Rough figures, taken from calculations and perturbed at random.

For Re migration by the vacancy mechanism in Mo (Im-3m, bcc, on Mo's site, paired with a vacancy of Mo), the solute-vacancy binding energy (positive if they attract) expected from approximate r2SCAN is 0.2 eV.
Approximate r2SCAN puts the binding energy (positive if they attract) (O_C(0) + P_Si(+1) → O_C–P_Si(+1)) for P<sub>Si</sub>–O<sub>C</sub> in zinc-blende SiC at 0.54 eV.
Using approximate HSE06, we find that the binding energy (positive if they attract) (between neutral defects) for V<sub>N</sub>–Sc<sub>Ga</sub> in alpha-GaN is 0.60 eV.
What does approximate r2SCAN give for the conduction band offset (Ge less Si) of the interface between Ge and the Si(001) substrate? about 0.14 eV.
The approximate r2SCAN number for the binding energy (positive if they attract) (Si_C(0) + v_C(+1) → Si_C–v_C(+1)) of V<sub>C</sub>–Si<sub>C</sub> in 4H-SiC (remark: Si_C–v_C can rearrange into a lower defect) is about 1.30 eV.
According to approximate r2SCAN, the shift of the band offsets (In0.5Ga0.5P less GaAs) for In<sub>0.5</sub>Ga<sub>0.5</sub>P on GaAs(001) with H incorporated interstitially at the interface (areal density 1.56 × 10¹⁴ cm⁻²) equals about 0.0 eV.
For a system consisting of V<sub>O</sub>–N<sub>O</sub> in wurtzite ZnO (No. 186), the approximate r2SCAN transition level above valence band (+2/+1) is about -0.10 eV.
Approximate r2SCAN predicts the migration barrier (in all three dimensions) for fluorine interstitial migration in fluorite-type NiSi<sub>2</sub> (No. 225) to be 0.65 eV.
Applied to C for Si in the film (site 12, with 8 Ti and 1 Si as neighbours) at a contact of amorphous Ti0.50Si0.50 on Si, sample 18, approximate HSE06 + spin-orbit coupling gives the shift of the electron barrier as about 0.03 eV.
The free energy of segregation to grain boundaries that approximate r2SCAN assigns to strontium in iridium at 750 K is -2.54 eV.
For molybdenum interstitial migration in 4H-SiC (No. 186, neutral charge state) (remark: The lowest form's or the saddle's largest moves, in the smaller cell and then in HSE06, add up to over 0.8 Å, so HSE06's value is less sure; If the spin changes on the way, to 2 unpaired electrons, the barrier in r2SCAN could be as low as 3.34 eV), the migration barrier (within the (0 0 1) plane) at the approximate HSE06 level of theory is about 4.0 eV.
According to approximate r2SCAN, the lowest energy found relative to the nearest pair (charge +3, 4.93 Å apart) for V<sub>O</sub>–F<sub>O</sub> in rhombohedral LaAlO<sub>3</sub> (No. 167) equals -0.2 eV.
